According to ML-DFT (r2SCAN), In5RhPt2 (P-4m2) has an interband ε_2 at 1.25 eV of 20.
At the ML-DFT (r2SCAN) level, CaAl10AgSn2Pd (Pm, No. 6) shows an interband ε_2 at 1.25 eV of 50.
According to ML-r2SCAN+rVV10, the yttrium silver beryllium telluride Y8AgBe3Te4 (Cmmm, No. 65) has an interband ε_2 at 1.25 eV of 17.
According to ML-DFT (r2SCAN), ScCoPdZn (F-43m) has an interband ε_2 at 1.25 eV of 34.
At the ML-DFT (r2SCAN) level, BaAlGa3Ag4Pb (P-4m2, No. 115) shows an interband ε_2 at 1.25 eV of 28.
At the ML-DFT (r2SCAN) level, Sr6Rh2Ni (P-31m) shows an interband ε_2 at 1.25 eV of 19.
At the ML-DFT (r2SCAN) level, Y4AsSe3 (R-3m, No. 166) shows an interband ε_2 at 1.25 eV of 1.7.
According to ML-DFT (r2SCAN), the Hf-Ru-Ir compound Hf4RuIr3 (I4/mmm, No. 139) has an interband ε_2 at 1.25 eV of 22.
According to ML-DFT (r2SCAN), Zr2Ti2TeSe (Imm2) has an interband ε_2 at 1.25 eV of 31.
At the ML-DFT (r2SCAN) level, CrZn2Al (P4/mmm) shows an interband ε_2 at 1.25 eV of 25.
At the ML-DFT (r2SCAN) level, La2Au4GaPb3 (P-4m2) shows an interband ε_2 at 1.25 eV of 25.
At the ML-DFT (r2SCAN) level, ScTaS4 (P6/mmm) shows an interband ε_2 at 1.25 eV of 4.3.
At the ML-r2SCAN+U level, Sr8Nb6SbMoO24 (Im-3m, No. 229) shows an interband ε_2 at 1.25 eV of 2.1.
At the ML-DFT (r2SCAN) level, the Mg-Zr-Ir-Pd compound Mg3Zr2Ir5Pd5 (P2_12_12, No. 18) shows an interband ε_2 at 1.25 eV of 34.
At the ML-DFT (r2SCAN) level, Hf3Nb2VZn3Ni3 (F-43m, No. 216) shows an interband ε_2 at 1.25 eV of 35.
According to ML-DFT (r2SCAN), CaLa2Al2ZnAu6 (P4/mbm, No. 127) has an interband ε_2 at 1.25 eV of 25.